{"formula": "Ag2Se4TbY", "sg": "Cmm2", "case": "F_Se, Δμ at the growth limit of lowest defect ΔH_f", "xc": "ML-r2SCAN with HSE06 band edges", "remark": "further charges may be stable", "ΔH_f (E_F = E_VBM + E_g/2) [eV]": 1.92}
{"formula": "amorphous Sr0.8Sc0.2O1.1 gate dielectric on 4H-SiC", "xc": "ML-r2SCAN with hybrid band edges", "remark": "a learned potential made the glass; this method failed a lab check", "electron tunneling barrier [eV]": -0.37}
{"formula": "amorphous Co58Si42 oxide", "xc": "ML-r²SCAN", "remark": "a learned potential made the glass", "predicted band gap including tail states [eV]": 2.89}
{"formula": "Co3MnNi2V2Zn", "sg": "Cmcm", "case": "neutral v_Ni, Ni-rich", "xc": "ML-r²SCAN", "formation energy E_f [eV]": 1.77}
{"formula": "amorphous Ga13Sb9Te39Se39 (at.%)", "xc": "ML-r2SCAN with HSE06's shift", "remark": "a learned potential made the glass; this method failed a lab check", "predicted Tauc optical gap [eV]": 0.77}
{"formula": "Cl10Cs6Li2STh", "sg": "P4/mmm", "xc": "ML-r2SCAN+rVV10", "E_form [eV per atom]": -2.33}
{"formula": "C7Cs4Ru2Si2W5", "sg": "P1", "xc": "ML-GGA-PBEsol", "E_form [eV per atom]": 0.02}
{"formula": "Ag3In2Ir3Lu5Ni8", "sg": "Cmc21", "xc": "ML-r²SCAN", "shear modulus [GPa]": 52}
{"formula": "Cr2Ga4O9", "sg": "P-3c1", "xc": "ML-HSE", "predicted band gap E_g [eV]": 4.79}
{"formula": "KNaO6Sb2", "sg": "R-3", "xc": "ML-r²SCAN", "high-frequency dielectric constant ε_∞": 2.90}
{"formula": "amorphous Ti17As12Sb16Se55 (at.%)", "xc": "ML-r2SCAN+rVV10", "remark": "a learned potential made the glass", "tensile modulus [GPa]": 26.8}
{"formula": "In4SSe3", "sg": "Pmn21", "case": "F_S", "xc": "ML-r2SCAN+rVV10 with HSE06 band edges", "remark": "further charges may be stable", "trap level E_t − E_v (0/+) [eV]": 1.02}
{"formula": "amorphous Al58Y26Si16 oxide", "xc": "ML-r2SCAN+rVV10", "remark": "a learned potential made the glass", "mass density ρ_m [g/cm^3]": 3.62}
{"formula": "sodium bismuth disulfide", "sg": "P2/c", "case": "(111) facet", "xc": "ML-r2SCAN+rVV10", "ionization potential (IP) [eV]": 4.94}
{"formula": "CdSe", "sg": "P63mc", "case": "interstitial H", "xc": "an ML model of the study of a defect (r2SCAN, against HSE06's band edges)", "remark": "further charges may be stable", "defect formation energy at mid-gap under the most favorable growth conditions [eV]": 1.42}
{"formula": "CdZnTe2 (112) [zincblende (110)]/InGaZnO4 (11-20) heterostructure", "xc": "ML-r2SCAN+rVV10 with HSE06 band edges", "valence band offset ΔE_v (positive if lower in the substrate) [eV]": 2.21}